Task: estimate the ML-r²SCAN+rVV10 result for cubic Ca₃PI₃ (space group Pm-3m).
Answer: predicted minimum direct energy gap 2.06 eV

Task: estimate the ML-r²SCAN+U result for tetragonal ZnCuFeScO₅ (space group P4/mmm).
Answer: predicted minimum direct energy gap 1.17 eV